Estimated by a model fitted to DFT

ML-predicted r2SCAN+rVV10 predicts that P-3m1 NiTe2(0001) on Fm-3m LiBr(110) (remark: this method failed a lab check: work of separation) has a work of separation of 0.2 J/m².
ML-predicted r2SCAN+rVV10 predicts that A15 Cr3Si (100) deposited on tetragonal MoSi2 (001) has a work of separation of 4.3 J/m².
ML-predicted r2SCAN+rVV10 gives Pm-3m SmRh(110) on P-421m AgYTe2(001) (remark: this method failed a lab check: work of separation) a work of separation of 1.4 J/m².
ML-predicted r2SCAN+rVV10 gives orthorhombic PdP2O6 (010) deposited on monoclinic As2Se3 (010) a work of separation of 0.3 J/m².